Estimated by a model fitted to DFT

According to ML-HSE06, Ge at a Ga site beside a Ca atom occupying a Ga site in alpha-GaN has a binding energy of the complex formed via Ca_Ga(0) + Ge_Ga(+1) → Ca_Ga–Ge_Ga(+1) of 0.25 eV.
According to ML-predicted HSE06, B on Al's site next to Si on Al's site in theta-Al2O3 has a binding energy (attraction positive) for B_Al(+1) + Si_Al(+1) → B_Al–Si_Al(+2) of -0.41 eV.
At the estimated HSE06 level, a complex of substitutional F on the As site and Cu at an interstitial site at nearest-neighbour separation in zinc-blende GaAs (F-43m) shows a neutral complex dissociation energy of 0.95 eV.
According to ML-estimated HSE06, the Al_N-Fe_Al complex in wurtzite AlN has a binding energy of the complex formed via Al_N(0) + Fe_Al(0) → Al_N–Fe_Al(0) of 2.29 eV.
At the ML-predicted HSE06 level, a Nb_Si substitution paired with an Y_Si substitution in α-quartz SiO2 shows a charge-neutral pair binding energy of 3.96 eV.
According to ML-estimated HSE06, substitutional Y on the Ge site and an interstitial Mn atom on neighbouring sites in Ge-I has a fixed-charge binding energy (q = 0) of 0.67 eV.
At the surrogate HSE06 level, an extra, interstitial Zn atom beside F on the O site in zincite (ZnO) shows a fixed-charge binding energy (q = +1) of -0.36 eV.
According to ML-estimated HSE06, Lu on Be's site next to a vacancy of O in wurtzite BeO (P63mc) has a binding energy associated with Lu_Be(-1) + v_O(-1) → Lu_Be–v_O(-2) of 5.87 eV.
At the estimated HSE06 level, the Y_Al-Zr_Al pair in rhombohedral LaAlO3 (R-3c) shows a binding energy (positive if they attract) (between neutral defects) of 0.05 eV.
At the ML-HSE06 level, a single Ag atom replacing La in the first coordination shell of C at a site normally held by O in hexagonal La2O3 shows an energy released by the reaction Ag_La(-2) + C_O(+6) → Ag_La–C_O(+4) of 3.09 eV.
At the estimated HSE06 level, O substituting for Si paired with P substituting for Si at nearest-neighbour distance in silicon shows an association energy for O_Si(0) + P_Si(+1) → O_Si–P_Si(+1) of 1.27 eV.
At the ML-HSE06 level, P on Ga's site next to Zr on Ga's site in β-Ga2O3 shows a binding energy of the +1 complex of 0.4 eV.
According to ML-predicted HSE06, the S_As-Co_i complex in zinc-blende BAs has a pair binding energy (S_As(-1) + Co_i(0) → S_As–Co_i(-1)) of 0.89 eV.
According to surrogate HSE06, Be at an interstitial site adjacent to a single As atom replacing Si in 4H-SiC has a reaction energy gain for As_Si(+1) + Be_i(+2) → As_Si–Be_i(+3) of -1.09 eV.
At the ML-HSE06 level, In on Zr's site next to interstitial H in monoclinic ZrO2 shows a complex binding energy for total charge 0 of 0.46 eV.
At the ML-predicted HSE06 level, Cu at an interstitial site paired with one H atom in an interstitial position at nearest-neighbour distance in 3C-GaP shows a E_B (neutral) of 2.29 eV.